# ML estimates for known or invented materials

We ran ML-PBEsol on hexagonal ordered Hf$_{2.625}$Ti$_{0.375}$ScN$_{2}$ [P6$_{3}$/mmc] and found that its shear modulus is 106 GPa. When monoclinic C$_{10}$H$_{16}$Au$_{2}$F$_{4}$N$_{4}$ [P2$_{1}$/c] is calculated with ML-r2SCAN+rVV10, the shear modulus is 6 GPa. We ran ML-r2SCAN on tetragonal Mg$_{9}$Cu$_{3}$Ag$_{6}$Pd$_{2}$Rh$_{8}$ [P4mm] and found that its shear modulus is 51 GPa. We ran ML-r2SCAN+rVV10 on K2Ba4VNi2Au3 [Pmn21] and found that its shear modulus is 8 GPa.